# ML estimates for possibly hypothetical materials

A Ca-on-Sb antisite defect (CaSb) in Ca$_{2}$SbAsO$_{4}$ [P1] (at the defect's most favorable μ limit) was studied in ML-r²SCAN with HSE06 band edges (remark: further charges may be stable), where its formation energy with Fermi level in mid gap equals 0.82 eV.
Ni on Sr's site in Sr4SbAsO [I4mm] (in the growth that favours it most) was studied in ML-r²SCAN+rVV10 with HSE06 band edges (remark: further charges may be stable), where its formation energy with Fermi level in mid gap equals 2.12 eV.
Within an ML model of the study of a defect (r²SCAN, against HSE06's band edges), the In vacancy (VIn) in Li$_{4}$In$_{2}$SbAsS$_{8}$ [P$\bar{4}$] (remark: further charges may be stable) is found to have a defect's formation energy in mid-gap, under the growth that favours it of 1.46 eV.
An In self-interstitial (In$_{i}$) in CuInSe$_{2}$ [I$\bar{4}$2d] (at the defect's most favorable μ limit) was studied in ML-r²SCAN with HSE06 band edges (remark: further charges may be stable), where its formation energy with Fermi level in mid gap equals 2.25 eV.
Within ML-r²SCAN with HSE06 band edges, the O vacancy (VO) in NZP-type SrZr$_{4}$(PO$_{4}$)$_{6}$ (at the defect's most favorable μ limit) (remark: further charges may be stable) is found to have a formation energy with Fermi level in mid gap of 1.44 eV.
Within ML-r²SCAN with HSE06 band edges, interstitial H (H$_{i}$) in Rb$_{2}$SiSnC$_{2}$ [F$\bar{4}$3m] (at the defect's most favorable μ limit) (remark: further charges may be stable) is found to have a formation energy with Fermi level in mid gap of 1.11 eV.
Interstitial H (H$_{i}$) in Al$_{5}$Nb$_{3}$O$_{12}$ [Cmcm] was studied in an ML model of the study of a defect (r²SCAN, against HSE06's band edges) (remark: further charges may be stable), where its defect's formation energy in mid-gap, under the growth that favours it equals 1.38 eV.
Interstitial H (H$_{i}$) in HgS [P3$_{2}$21] was studied in an ML model of the study of a defect (r²SCAN+rVV10, against HSE06's band edges) (remark: further charges may be stable), where its defect's formation energy in mid-gap, under the growth that favours it equals 1.02 eV.
N replacing Te (NTe) in MgTe [P6$_{3}$/mmc] (at the defect's most favorable μ limit) was studied in ML-r²SCAN+rVV10 with HSE06 band edges (remark: further charges may be stable), where its formation energy with Fermi level in mid gap equals 2.13 eV.
Within ML-r²SCAN with HSE06 band edges, interstitial O in La2(SO3)3 [Pnma] (in the growth that favours it most) (remark: further charges may be stable) is found to have a formation energy with Fermi level in mid gap of 1.33 eV.
A Ga-on-Ag antisite defect (GaAg) in Ag$_{2}$Ga$_{2}$TeSe$_{3}$ [C2] (at the defect's most favorable μ limit) was studied in ML-r²SCAN+rVV10 with HSE06 band edges (remark: further charges may be stable), where its formation energy with Fermi level in mid gap equals 1.12 eV.
Within an ML model of the study of a defect (r²SCAN, against HSE06's band edges), interstitial Mg (Mg$_{i}$) in ScGa$_{3}$N$_{4}$ [Cm] (remark: further charges may be stable) is found to have a defect's formation energy in mid-gap, under the growth that favours it of 1.79 eV.
Within an ML model of the study of a defect (r²SCAN+rVV10, against HSE06's band edges), interstitial H (H$_{i}$) in half-Heusler ZrRuTe (remark: further charges may be stable) is found to have a defect's formation energy in mid-gap, under the growth that favours it of 1.52 eV.
Sn replacing Sb (SnSb) in YSbSe$_{3}$ [P2$_{1}$/m] (at the defect's most favorable μ limit) was studied in ML-r²SCAN+rVV10 with HSE06 band edges (remark: further charges may be stable), where its formation energy with Fermi level in mid gap equals 0.05 eV.
Within ML-r²SCAN+rVV10 with HSE06 band edges, Mg replacing Cd (MgCd) in chalcopyrite CdSiSb$_{2}$ (at the defect's most favorable μ limit) (remark: further charges may be stable) is found to have a formation energy with Fermi level in mid gap of 0.12 eV.
Within ML-r²SCAN+rVV10 with HSE06 band edges, Al replacing Sn (AlSn) in MgCdSn$_{2}$As$_{4}$ [I$\bar{4}$] (at the defect's most favorable μ limit) (remark: further charges may be stable) is found to have a formation energy with Fermi level in mid gap of 0.55 eV.
Within ML-r²SCAN with HSE06 band edges, a Ca self-interstitial (Ca$_{i}$) in Ca$_{2}$NbN$_{3}$ [Ima2] (at the defect's most favorable μ limit) (remark: further charges may be stable) is found to have a formation energy with Fermi level in mid gap of 1.64 eV.
Within ML-r²SCAN+rVV10 with HSE06 band edges, As replacing Se (AsSe) in Ag$_{2}$CdSnSeS$_{3}$ [Cm] (at the defect's most favorable μ limit) (remark: further charges may be stable) is found to have a formation energy with Fermi level in mid gap of 1.25 eV.
Br replacing Se (BrSe) in AgMgGaSe$_{3}$ [Cc] (at the defect's most favorable μ limit) was studied in ML-r²SCAN+rVV10 with HSE06 band edges (remark: further charges may be stable), where its formation energy with Fermi level in mid gap equals 0.74 eV.
C replacing O (CO) in Li$_{7}$TaO$_{6}$ [R3] (at the defect's most favorable μ limit) was studied in ML-r²SCAN with HSE06 band edges (remark: further charges may be stable), where its formation energy with Fermi level in mid gap equals 3.71 eV.
Within ML-r²SCAN with HSE06 band edges, interstitial Al in PtSeS [C2] (in the growth that favours it most) (remark: further charges may be stable) is found to have a formation energy with Fermi level in mid gap of 2.73 eV.
Mo replacing Mg (MoMg) in Mg$_{3}$WO$_{6}$ [R$\bar{3}$] (at the defect's most favorable μ limit) was studied in ML-r²SCAN with HSE06 band edges (remark: further charges may be stable), where its formation energy with Fermi level in mid gap equals -1.57 eV.
Sb replacing Ge (SbGe) in La$_{3}$CuGeSe$_{7}$ [P6$_{3}$] (at the defect's most favorable μ limit) was studied in ML-r²SCAN+rVV10 with HSE06 band edges (remark: further charges may be stable), where its formation energy with Fermi level in mid gap equals 0.70 eV.
Cl replacing O (ClO) in MgTe$_{2}$O$_{5}$ [Pbcn] (at the defect's most favorable μ limit) was studied in ML-r²SCAN with HSE06 band edges (remark: further charges may be stable), where its formation energy with Fermi level in mid gap equals 2.02 eV.
Within ML-r²SCAN+rVV10 with HSE06 band edges, the Sb vacancy (VSb) in Sr$_{2}$MgBiSb [Cmc2$_{1}$] (at the defect's most favorable μ limit) (remark: further charges may be stable) is found to have a formation energy with Fermi level in mid gap of 1.38 eV.
Within an ML model of the study of a defect (r²SCAN+rVV10, against HSE06's band edges), In on Ge's site in MgGeSb2 [I-42d] (remark: further charges may be stable) is found to have a defect's formation energy in mid-gap, under the growth that favours it of 0.18 eV.
Within an ML model of the study of a defect (r²SCAN, against HSE06's band edges), interstitial Si in ZnO [Fm-3m] (remark: further charges may be stable) is found to have a defect's formation energy in mid-gap, under the growth that favours it of 1.17 eV.
Within an ML model of the study of a defect (r²SCAN+rVV10, against HSE06's band edges), interstitial Fe in Cd3ZnTe4 [I-42m] (remark: further charges may be stable) is found to have a defect's formation energy in mid-gap, under the growth that favours it of 1.93 eV.
N on O's site in Sr7Mo4Ru2O22 [R-3m] was studied in an ML model of the study of a defect (r²SCAN, against HSE06's band edges) (remark: further charges may be stable), where its defect's formation energy in mid-gap, under the growth that favours it equals 2.36 eV.
Li on Be's site in BeO [R3m] was studied in an ML model of the study of a defect (r²SCAN, against HSE06's band edges, with one trapped carrier's self-interaction removed) (remark: further charges may be stable), where its defect's formation energy in mid-gap, under the growth that favours it equals -1.18 eV.
Ni replacing Ca (NiCa) in Ca$_{3}$RuO$_{5}$ [Cc] was studied in an ML model of the study of a defect (r²SCAN, against HSE06's band edges) (remark: further charges may be stable), where its defect's formation energy in mid-gap, under the growth that favours it equals 0.84 eV.
Within an ML model of the study of a defect (r²SCAN, against HSE06's band edges), interstitial H (H$_{i}$) in La$_{4}$Y$_{2}$O$_{9}$ [P2$_{1}$/c] (remark: further charges may be stable) is found to have a defect's formation energy in mid-gap, under the growth that favours it of 0.58 eV.